Estimates for ideal, clean interfaces

ML-predicted r2SCAN+rVV10 run on Al2TiO5(010) (Cmcm) with a La(0001) (P6_3/mmc) overlayer (remark: this method failed a lab check: work of separation) finished: work of separation = 1.63 J/m²